Output of a DFT surrogate (not calculations)

GdSi–AlGaN2(0001) interface by ML-r²SCAN with HSE06 band edges (remark: this method failed a lab check; 4f levels left out) => electron barrier 0.75 eV
PtZn–Si(111) interface, with interfacial Sc by ML-r²SCAN with HSE06 band edges (remark: this method failed a lab check) => electron barrier 0.54 eV